{"formula": "Ba2RhSbO", "sg": "P21", "xc": "ML-r2SCAN+rVV10", "plasma frequency [eV]": 2.10}
{"formula": "Ca1 In3 Zn2", "sg": "P6/mmm", "xc": "ML-r²SCAN", "plasma frequency [eV]": 6.79}
{"formula": "Ba3 Mg3 Ni1", "sg": "C2/m", "xc": "ML-r²SCAN", "plasma frequency [eV]": 2.13}
{"formula": "Pd4 Pt1 Ta1", "sg": "C2/m", "xc": "ML-r²SCAN", "plasma frequency [eV]": 4.25}